Estimated by a model fitted to DFT

monoclinic HfO2 [P21/c], Cd on Hf's site next to interstitial Be by estimated DFT-HSE06 -> binding energy of the complex for Cd_Hf (q = -2) + Be_i (q = +2) ⇌ (Cd_Hf-Be_i) (q = 0) (isolated defects minus complex) 1.73 eV